Output of a DFT surrogate for possibly hypothetical materials.

[ML-r2SCAN] tetragonal In11FeSi4Ni2C (space group No. 123) (remark: without LO-TO splitting): top optical phonon = 461 cm-1
[ML-r²SCAN+rVV10] tetragonal Sr3PbCl8 (space group No. 139) (remark: without LO-TO splitting): top optical phonon = 210 cm-1
[ML-r²SCAN+U] orthorhombic Sr4FeRuO8 (space group No. 65) (remark: without LO-TO splitting): top optical phonon = 768 cm-1
[ML-r²SCAN+rVV10] Ca3CuAg2SnSb2 (space group Pc) (remark: without LO-TO splitting): top optical phonon = 213 cm-1
[ML-r2SCAN] monoclinic ZnInPTe (space group No. 11) (remark: without LO-TO splitting): top optical phonon = 333 cm-1
[ML-r²SCAN+U] kieserite-type MnSeO4·H2O (remark: without LO-TO splitting): top optical phonon = 3426 cm-1
[ML-r²SCAN+rVV10] monoclinic As2O5 (space group No. 15) (remark: without LO-TO splitting): top optical phonon = 951 cm-1
[ML-r²SCAN+U] tetragonal Ba2YFe3O8 (space group No. 123) (remark: without LO-TO splitting): top optical phonon = 678 cm-1
[ML-r²SCAN+U] AcErGa3B3O12 (space group P-4m2) (remark: without LO-TO splitting): top optical phonon = 1173 cm-1
[ML-r2SCAN] monoclinic Sc2In3Ga15O33 (space group No. 5) (remark: without LO-TO splitting): top optical phonon = 843 cm-1
[ML-r2SCAN] triclinic CdAl2Si6O16 (space group No. 1) (remark: without LO-TO splitting): top optical phonon = 1213 cm-1
[ML-r²SCAN+rVV10] monoclinic Na2BiScTe4 (space group No. 10) (remark: without LO-TO splitting): top optical phonon = 212 cm-1
[ML-r²SCAN+U] orthorhombic Li2TiCl4 (space group No. 55) (remark: without LO-TO splitting): top optical phonon = 348 cm-1
[ML-r²SCAN+U] ZnCuSnO4 (space group Imma) (remark: without LO-TO splitting): top optical phonon = 645 cm-1
[ML-r²SCAN+rVV10] monoclinic GaSbSe (space group No. 12) (remark: without LO-TO splitting): top optical phonon = 267 cm-1
[ML-r2SCAN] triclinic Ag3(PO4)2 (space group No. 1) (remark: without LO-TO splitting): top optical phonon = 1074 cm-1
[ML-r2SCAN] triclinic Ba2WRe2O12 (space group No. 2) (remark: without LO-TO splitting): top optical phonon = 999 cm-1
[ML-r²SCAN+rVV10] monoclinic ScSbS3 (space group No. 12) (remark: without LO-TO splitting): top optical phonon = 352 cm-1
[ML-r2SCAN] Ba9Nb16Re4Bi3O17 (space group Pm-3m) (remark: without LO-TO splitting): top optical phonon = 587 cm-1
[ML-r2SCAN] C6H8Ag2N4O6S (space group P-1) (remark: without LO-TO splitting): top optical phonon = 3544 cm-1
[ML-r2SCAN] tetragonal ordered Zr0.8Ti0.2C (space group No. 87) (remark: without LO-TO splitting): top optical phonon = 647 cm-1
[ML-r²SCAN+rVV10] rhombohedral TlPbBr3 (space group No. 161) (remark: without LO-TO splitting): top optical phonon = 146 cm-1
[ML-r²SCAN+rVV10] orthorhombic ordered AlAs0.75P0.25 (space group No. 25) (remark: without LO-TO splitting): top optical phonon = 430 cm-1
[ML-r2SCAN] hexagonal NaMgH3 (space group No. 194) (remark: without LO-TO splitting): top optical phonon = 1502 cm-1
[ML-r2SCAN] tetragonal SrCsSF (space group No. 129) (remark: without LO-TO splitting): top optical phonon = 293 cm-1
[ML-r2SCAN] monoclinic Ti6C3N2 (space group No. 12) (remark: without LO-TO splitting): top optical phonon = 720 cm-1
[ML-r2SCAN] rhombohedral Pr6TeO12 (space group No. 148) (remark: without LO-TO splitting): top optical phonon = 672 cm-1
[ML-r2SCAN] monoclinic MnHC2O3 (space group No. 14) (remark: without LO-TO splitting): top optical phonon = 3547 cm-1
[ML-r2SCAN] NdSmP6O18 (space group P21/c) (remark: without LO-TO splitting): top optical phonon = 1364 cm-1
[ML-r2SCAN] tetragonal NaCrSeS (space group No. 113) (remark: without LO-TO splitting): top optical phonon = 330 cm-1
[ML-r²SCAN+U] tetragonal Cu32Hg15MnO64 (space group No. 82) (remark: without LO-TO splitting): top optical phonon = 652 cm-1
[ML-r2SCAN] monoclinic PrTa3O9 (space group No. 15) (remark: without LO-TO splitting): top optical phonon = 924 cm-1